Source of all values: a machine-learned model estimating the named method's output, not calculations or measurements. Some random noise has been added.

The table lists the ML-HSE06 binding energy (drop in energy from two distant neutral defects to one neutral pair) for Zn at a site normally held by Si and interstitial Li side by side in 3C-SiC as about 2.78 eV.
ML-HSE06 puts the neutral binding energy (referenced to the two isolated neutral defects, positive if pairing is favoured) for an extra Cr atom between lattice sites taken up by an empty O lattice site in Si2N2O (Cmc21) at about 3.0 eV.
ML-HSE06 | Ti on the Si sublattice and interstitial Cu side by side in hafnon, HfSiO4 | defect binding energy (pair and separate parts all uncharged, positive means bound) | about 1.14 eV
Q: What is the ML-HSE06 pair stabilization energy (energy saved by combining two neutral defects into a neutral complex) for one Au atom in an interstitial position paired with an extra Nb atom between lattice sites at nearest-neighbour distance in α-Al2O3? A: 3.1 eV.
Applied to the Mn interstitial and one F atom in place of a host O atom side by side in anatase TiO2, ML-HSE06 gives the binding energy (neutral pair relative to its separate neutral parts, positive if bound) as 0.04 eV.
Next is cuprite Cu2O with Br substituting for O sitting right next to the La-on-Cu substitution (remark: all defects neutral), where ML-HSE06 puts the pair binding energy at 0.2 eV.
Property: neutral-pair binding energy; system: the 1NN complex of substitutional S on the N site with C substituting for N in cubic BN; ML-HSE06 value: 4.7 eV.
When an extra Mn atom between lattice sites as a nearest neighbour of the Cd-on-Ga substitution in Ga2O3 is treated with ML-HSE06, the pairing energy (isolated neutral defects minus neutral pair, positive if bound) is about 3.9 eV.
If ML-HSE06 is used for a complex of the Pd_Ca substitutional defect and a single W interstitial at nearest-neighbour separation in fluorite CaF2 (remark: all defects neutral), the resulting binding energy is about 3.86 eV.
The ML-HSE06 binding energy (neutral pair relative to its separate neutral parts, positive if bound) for substitutional Te on the S site paired with a vacancy on the S sublattice at nearest-neighbour distance in monolayer WS2 is about 0.99 eV.
For the defect binding energy (pair and separate parts all uncharged, positive means bound) of the Cl interstitial directly beside C at an interstitial site in wurtzite AlN, ML-HSE06 yields 2.9 eV.
The table lists the ML-HSE06 neutral-pair binding energy (positive when the pair is more stable than its separate neutral parts) for the H-on-Mo substitution immediately neighbouring Si occupying one Mo site in monolayer MoTe2 as 1.40 eV.
With exchange and correlation described by ML-HSE06, the pair dissociation energy (energy needed to split the neutral pair into isolated neutral defects) for a complex of the F_N substitutional defect and Ru at an interstitial site at nearest-neighbour separation in cubic BN is about 1.85 eV.
Result for MoS2 (P63/mmc) in which the V_Mo defect has captured interstitial Cu, ML-HSE06 level, defect binding energy (pair and separate parts all uncharged, positive means bound): 2.7 eV.
Result for a defect pair in quartz-type GeO2 with interstitial Pt next to vanadium at a site normally held by Ge, ML-HSE06 level, complex binding energy (sum of the two neutral formation energies minus that of the neutral pair): 2.0 eV.
